Surrogate-model predictions

- ferroelectric orthorhombic HfO2, In on the Hf site complexed with Mn on the Hf site: ML-estimated hybrid DFT (HSE06) (remark: shallow levels aren't counted) (0/−) defect level above the top of the valence band 1.44 eV
- low quartz (SiO2), Hf on the Si site complexed with interstitial C: ML-hybrid DFT (HSE06) (remark: shallow levels aren't counted) (0/−) defect level above the top of the valence band 5.21 eV
- alpha-Al2O3 in R-3c, Zn on Al's site next to interstitial Cl: ML-hybrid DFT (HSE06) (remark: shallow levels aren't counted) (2+/+) defect level above the top of the valence band 0.27 eV
- hexagonal La2O3, Mo on the La site complexed with a La vacancy: surrogate hybrid DFT (HSE06) (remark: shallow levels aren't counted) (2−/3−) defect level above the top of the valence band 4.27 eV
- 4H-SiC in P63mc, Sr on the C site complexed with interstitial N: ML-hybrid DFT (HSE06) (remark: shallow levels aren't counted) (+/0) defect level above the top of the valence band 1.52 eV